The numbers that follow are not calculations or measurements: all are machine-learned estimates of what the specified method would give. Some random noise has been added.

In the surrogate HSE06 description of N on the O sublattice with substitutional W on the Ge site as its nearest neighbour in quartz-type GeO2, the neutral-pair binding energy is 2.9 eV.
The surrogate HSE06 result for the pair binding energy (energy of the isolated neutral defects minus that of the neutral pair) of the first-neighbour pair formed by Sc at an interstitial site and an interstitial Cl atom in Y2O3 is 5.2 eV.
Estimated defect binding energy (pair and separate parts all uncharged, positive means bound) for C substituting for Se next to S substituting for Se in monolayer MoSe2 (surrogate HSE06): 0.32 eV.
The minimum segregation energy (interface minus semiconductor interior, at the most favourable site) obtained with surrogate r2SCAN for In on the Si sublattice at the interface between Pt2Sn3 and Si(110) (remark: an idealized interface) is -1.60 eV.
Surrogate HSE06 | a complex of one vacancy and three Bi and one S on adjoining lattice sites in silicon (remark: all defects neutral) | total vacancy-dopant binding energy | 7.8 eV
Going by surrogate HSE06, the sequential binding energy (energy with which the preformed neutral cluster holds one further neutral interstitial) for the defect in Si made by adding C at an interstitial site to the N4V complex should be 1.71 eV.
Turning to the first-neighbour pair formed by W occupying one Si site and the Ni_i defect in 4H-SiC (remark: all defects neutral), the surrogate HSE06 binding energy amounts to about 2.8 eV.
Density functional theory with surrogate r2SCAN+rVV10 puts the interfacial work of separation for the Ni(111)/MnP-type NiGe(210) interface with 2/3 ML of Zr (remark: this method has passed no lab check, and failed one on pairs that react) at 3.5 J/m².
Note on Te substituting for Si in the interfacial region of RhSi/SiGe(001) (remark: an idealized interface): dopant segregation energy (best interface site relative to the semiconductor interior, negative if the interface is preferred) with surrogate r2SCAN is -1.9 eV.
Result for Mg at a site normally held by Ge placed at the GdSi2-on-Ge(111) interface (remark: an idealized interface), surrogate r2SCAN level, bulk-to-interface segregation energy: about -1.71 eV.
According to surrogate HSE06, the binding energy (drop in energy from two distant neutral defects to one neutral pair) for a single B atom replacing Mo immediately neighbouring substitutional N on the S site in monolayer MoS2 equals about 1.1 eV.
